{"formula": "SrZnSnSe4 (strontium zinc tin selenide)", "sg": "Ama2, No. 40", "xc": "ML-DFT-HSE06", "predicted band gap [eV]": 2.6}
{"formula": "Y6TaO12 (yttrium tantalum oxide)", "sg": "R-3, No. 148", "xc": "ML-DFT-HSE06", "predicted band gap [eV]": 0.0}
{"formula": "As2F22H8K3Sc4Ta", "sg": "P1, No. 1", "xc": "ML-DFT-HSE06", "predicted band gap [eV]": 4.9}
{"formula": "K3In2Te4", "sg": "P1", "xc": "ML-DFT-HSE06", "predicted band gap [eV]": 1.8}
{"formula": "Ga7Li6O29Rh3Ti6", "sg": "R3, No. 146", "xc": "ML-G0W0 with spin-orbit coupling", "predicted band gap [eV]": 3.2}
{"formula": "AsFe5O10", "sg": "P-1, No. 2", "xc": "ML-DFT-HSE06", "predicted band gap [eV]": 3.2}
{"formula": "KSbSeTe", "sg": "P21/c, No. 14", "xc": "ML-DD-r2SCANH with spin-orbit coupling", "predicted band gap [eV]": 1.5}
{"formula": "Fr2Ag3P2N", "sg": "Pbca", "xc": "ML-DFT-HSE06", "predicted band gap [eV]": 1.4}
{"formula": "CoV4S8 (cobalt vanadium sulfide)", "sg": "P-1, No. 2", "xc": "ML-DFT-HSE06", "predicted band gap [eV]": 0.4}
{"formula": "La2Th2UO10", "sg": "R-3m", "xc": "ML-DFT-HSE06", "predicted band gap [eV]": 3.3}
{"formula": "C11H9F2P3O2", "sg": "P21, No. 4", "xc": "ML-DFT-HSE06", "predicted band gap [eV]": 4.4}
{"formula": "Y2NiB4O10", "sg": "P21/c", "xc": "ML-DFT-HSE06", "predicted band gap [eV]": 5.2}
{"formula": "Bi2Te3 (bismuth telluride)", "sg": "P31, No. 144", "xc": "ML-DFT-HSE06", "predicted band gap [eV]": 0.9}
{"formula": "B6Ba5MnO3S12", "sg": "P-1, No. 2", "xc": "ML-evGW0", "predicted band gap [eV]": 4.5}
{"formula": "AgBrCl3Na", "sg": "P21/m, No. 11", "xc": "ML-DFT-HSE06", "predicted band gap [eV]": 1.5}
{"formula": "Ba2Bi12Te21 (barium bismuth telluride)", "sg": "R-3, No. 148", "xc": "ML-DFT-HSE06", "predicted band gap [eV]": 0.7}